Estimated by a model fitted to DFT

* Nb3Pt (111) on NbSe2 (0001): ML-estimated r²SCAN+rVV10 W_sep 2.53 J/m2
* P41212 SiO2(001) on Pm-3m RbCaF3(100): ML-estimated r²SCAN+rVV10 W_sep 1.39 J/m2
* Pa-3 PtP2(110) on Cmc21 BaMgF4(010): ML-estimated r²SCAN+rVV10 W_sep 0.48 J/m2
* Mo2C (010) on TaSi2 (10-11): ML-estimated r²SCAN+rVV10 W_sep 4.15 J/m2
* LaTe (100) on Ag3Sn (100): ML-estimated r²SCAN+rVV10 W_sep 1.14 J/m2
* NdS (100) on TiAl (110): ML-estimated r²SCAN+rVV10 W_sep 1.92 J/m2
* Hf3Te2 (001) on B6P (01-12): ML-estimated r²SCAN+rVV10 (remark: this method failed a lab check: work of separation) W_sep 0.58 J/m2
* TeO2 (100) on ZnCO3 (10-14): ML-estimated r²SCAN+rVV10 W_sep 0.51 J/m2